Within ML-r²SCAN, La6CrCo2Ni7Sn [Immm, No. 71] is found to have a bulk modulus B of 76 GPa.